Estimated by a model fitted to DFT

* C2/m Ni3Sn4(100) on Fm-3m LaS(100): ML-r2SCAN+rVV10 work of separation 2.02 J m-2
* Co2B(101) [I4/mcm]/NiSi(001) [Pnma] interface: ML-r2SCAN+rVV10 work of separation 4.31 J m-2
* Nb4N5(100) [I4/m]/TiSi2(010) [Cmcm] interface: ML-r2SCAN+rVV10 work of separation 3.1 J m-2
* P63/mmc AgAlO2(10-10) on F-43m InAs(110): ML-r2SCAN+rVV10 work of separation 0.75 J m-2
* Nb2GaC(0001) [P63/mmc]/LaRh(010) [Cmcm] interface: ML-r2SCAN+rVV10 work of separation 2.79 J m-2
* TaC(100) [Fm-3m]/Co2FeSi(110) [Fm-3m] interface: ML-r2SCAN+rVV10 work of separation 3.04 J m-2
* F-43m ZnSe(100) on P-3m1 SrMg2Sb2(0001): ML-r2SCAN+rVV10 work of separation 0.83 J m-2
* TiSb2(112) [I4/mcm]/SnWO4(010) [Pnna] interface: ML-r2SCAN+rVV10 (remark: this method failed a lab check: work of separation) work of separation 0.59 J m-2
* PtCoO2(0001) [R-3m]/Cu2O(110) [Pn-3m] interface: ML-r2SCAN+rVV10 (remark: this method failed a lab check: work of separation) work of separation 3.27 J m-2
* MnPt(001) [P4/mmm]/Cu2CdSnS4(001) [I-42m] interface: ML-r2SCAN+rVV10 (remark: this method failed a lab check: work of separation) work of separation 2.3 J m-2
* Sr2TiO4(001) [I4/mmm]/Sr2Ta2O7(010) [Cmcm] interface: ML-r2SCAN+rVV10 work of separation 1.18 J m-2
* SrRuO3(100) [Pnma]/AgCl(100) [Fm-3m] interface: ML-r2SCAN+rVV10 (remark: this method failed a lab check: work of separation) work of separation 0.81 J m-2
* Cu(001) on LaInO3(010) (orthorhombic perovskite structure): ML-r2SCAN+rVV10 (remark: this method failed a lab check: a work of adhesion's change between two substrates) work of separation 2.13 J m-2
* WP2(111) [Cmc21]/TiN(100) [Fm-3m] interface: ML-r2SCAN+rVV10 work of separation 1.81 J m-2
* MgI2(0001) [P-3m1]/SrZrN2(10-14) [R-3m] interface: ML-r2SCAN+rVV10 work of separation 0.33 J m-2
* Pd(110) [Fm-3m]/Ti2N(110) [P42/mnm] interface: ML-r2SCAN+rVV10 work of separation 5.66 J m-2
* Si2N2O(010) [Cmc21]/CaCd2Sb2(10-11) [P-3m1] interface: ML-r2SCAN+rVV10 work of separation 1.5 J m-2
* Mo3Ga(110) [Pm-3n]/LiF(100) [Fm-3m] interface: ML-r2SCAN+rVV10 (remark: this method failed a lab check: work of separation) work of separation 0.88 J m-2
* Pt3Sn(111)/OsO2(110): ML-r2SCAN+rVV10 (remark: this method has passed no lab check, and failed one on pairs that react) work of separation 2.11 J m-2
* V3B4(001) [Immm]/VTc(111) [Pm-3m] interface: ML-r2SCAN+rVV10 work of separation 5.06 J m-2
* P4/mmm FeNi(001) on Fm-3m Cs2PbCl6(100): ML-r2SCAN+rVV10 (remark: this method failed a lab check: work of separation) work of separation 0.49 J m-2
* Ir3Ge7(100) [Im-3m]/FePd(001) [P4/mmm] interface: ML-r2SCAN+rVV10 work of separation 3.55 J m-2
* TiNiSn(110) [F-43m]/GaSb(100) [F-43m] interface: ML-r2SCAN+rVV10 work of separation 1.95 J m-2
* Nb5N6(0001) [P63/mcm]/ZrRu(110) [Pm-3m] interface: ML-r2SCAN+rVV10 work of separation 2.85 J m-2
* CdS(10-10) [P63mc]/CaAgP(10-10) [P-62m] interface: ML-r2SCAN+rVV10 work of separation 1.47 J m-2
* TaSi2(0001) [P6422]/SrHg(110) [Pm-3m] interface: ML-r2SCAN+rVV10 work of separation 2.03 J m-2
* Ir(110) [Fm-3m]/NbN(10-10) [P-6m2] interface: ML-r2SCAN+rVV10 work of separation 3.19 J m-2
* BaCO3(001) [Pnma]/6H SiC(0001)B interface: ML-r2SCAN+rVV10 work of separation 1.46 J m-2
* NdMg2(110) [Fd-3m]/CrSi2(10-10) [P6222] interface: ML-r2SCAN+rVV10 (remark: this method failed a lab check: work of separation) work of separation 3.11 J m-2
* Pd(100) [Fm-3m]/CdCN2(01-12) [R-3m] interface: ML-r2SCAN+rVV10 (remark: this method failed a lab check: work of separation) work of separation 1.28 J m-2
* Ti5Te4(110) [I4/m]/Li2Se(111) [Fm-3m] interface: ML-r2SCAN+rVV10 (remark: this method failed a lab check: work of separation) work of separation 0.4 J m-2
* PtAl(100) [P213]/PtTe2(0001) [P-3m1] interface: ML-r2SCAN+rVV10 work of separation 1.16 J m-2